Machine-learning estimates, not calculations

1. zircon-type hafnium orthosilicate, nearest-neighbor Mn_Hf–Sn_Hf pair: ML-estimated HSE06 binding energy (positive if they attract) (Fermi level at the conduction band's bottom) -1.32 eV